Estimates, from a fitted model

ML-estimated C12 [GPa]:
SmLiSe2 is 26
OSe1.8Te0.2 is 14
In0.98Ni0.02 is 33
Rb2SBr6 [Fm-3m, cubic] is 12
Ir3Eu7 is 27
GaAl5Sb6 is 40
Ni2FeGa is 160
Fe0.868Si1.9Ge0.1 [P4/mmm, tetragonal] is 90